{"compound": "TaHf2TeC2", "space_group": "Pnma, orthorhombic", "method": "ML-r²SCAN", "formation energy per atom [eV atom⁻¹]": -0.80}
{"compound": "Ag3B2C3", "space_group": "P-3m1, trigonal", "method": "ML-r2SCAN+rVV10", "incompressibility [GPa]": 155}
{"compound": "crystalline Os/HfSiO4 interface, with 2 O/nm² at the interface", "method": "ML-r²SCAN", "remark": "a learned potential made the glass", "unrelaxed interfacial separation energy per unit area [J m-2]": 0.87}
{"compound": "Zn2Cu2Ge3Cl12", "space_group": "P-1, triclinic", "method": "ML-r²SCAN", "ε∞ (r2SCAN)": 3.62}
{"compound": "Fm-3m NiSi2(111) on F-43m LiZnN(110), fit 2", "method": "ML-r2SCAN+rVV10", "remark": "this method failed a lab check", "work per unit area to separate the interface into two free surfaces [J m-2]": 2.01}
{"compound": "fcc Au(111)/orthorhombic SiSe2(110) stack, fit 4", "method": "ML-r2SCAN+rVV10 with HSE06 band edges", "remark": "this method failed a lab check", "electron Schottky barrier [eV]": 0.71}
{"compound": "MnLiK2H6", "space_group": "Fm-3m, cubic", "method": "ML-r²SCAN", "predicted bandgap energy [eV]": 0.12}
{"compound": "Al2Ba2O5/Si", "method": "ML-r2SCAN with hybrid band edges", "remark": "a learned potential made the glass; this method failed a lab check", "conduction band discontinuity (barrier for electrons) [eV]": 1.58}
{"compound": "ThIn2F6", "space_group": "P-62m, hexagonal", "method": "ML-r²SCAN", "effective mass of electrons [m₀]": 0.69}
{"compound": "Se0.79Mg0.12As0.09 glass", "method": "ML-r²SCAN", "remark": "a learned potential made the glass", "static relative permittivity εr": 9.9}
{"compound": "RbNaZrBr6", "space_group": "P-31c", "method": "ML-HSE06", "predicted bandgap energy [eV]": 4.18}
{"compound": "Zr2Pd deposited on 4H-SiC(0001)", "method": "ML-r2SCAN with HSE06 band edges", "remark": "this method failed a lab check", "electron Schottky barrier [eV]": 1.12}
{"compound": "CoNiMgF6", "space_group": "P-31c, trigonal", "method": "ML-r2SCAN+U and HSE06", "high-frequency dielectric constant": 2.26}
{"compound": "Al3HgSbP", "space_group": "Imm2, orthorhombic", "method": "ML-r2SCAN+rVV10", "incompressibility [GPa]": 64}
{"compound": "Si0.88Bi0.06B0.06O1.94 glass", "method": "ML-r2SCAN+rVV10", "remark": "a learned potential made the glass", "mass density ρm [g/cm^3]": 2.53}
{"compound": "Ag(001) on NaCl(110) (rock salt structure)", "method": "ML-r2SCAN+rVV10 with HSE06 band edges", "electron Schottky barrier [eV]": 2.62}
{"compound": "ceria", "space_group": "Fm-3m, cubic", "system": "Cl replacing O, under the most favorable growth conditions for the defect", "method": "ML-r2SCAN with HSE06 band edges", "remark": "further charges may be stable", "defect formation energy at mid-gap [eV]": 1.50}
{"compound": "ZnTe0.3125Se0.6875/In0.0625Al0.75Ga0.1875As0.8125P0.1875 heterojunction, pseudomorphic on ZnTe(001)", "method": "ML-HSE06 + spin-orbit coupling", "remark": "this method failed a lab check", "valence-band edge of the first layer above that of the second layer [eV]": -0.18}
{"compound": "GaBO3", "space_group": "P-1", "method": "ML-r2SCAN0", "ε(0)": 7.1}
{"compound": "(110) InScNi2 surface", "space_group": "P4/mmm, tetragonal", "method": "ML-r²SCAN", "energy of oxygen adsorption with the regularized-restored SCAN (r²SCAN) functional [eV]": -1.74}
{"compound": "RhBF6", "space_group": "P21/m, monoclinic", "system": "B vacancy", "method": "ML-HSE06", "remark": "further charges may be stable", "transition level ε(0/1+) measured from the VBM [eV]": 0.50}
{"compound": "TlLiK2F6", "space_group": "Fm-3m, cubic", "method": "ML-HSE06", "high-frequency dielectric constant": 2.19}
{"compound": "Cr(110) bonded to lithium niobate-type LiTaO3(11−20)", "method": "ML-r2SCAN+rVV10", "remark": "this method failed a lab check", "reversible work per unit area to separate the interface into two free surfaces [J m-2]": 2.16}
{"compound": "Ag2GaBSe4", "space_group": "P-42m", "method": "ML-r2SCANh", "ε(0)": 9.9}